Machine-learning estimates, not calculations

We ran ML-estimated HSE06 on the O monovacancy as a nearest neighbour of a single N interstitial in β-Ga2O3 and found that its binding energy of the pair in charge state -1 is 1.18 eV.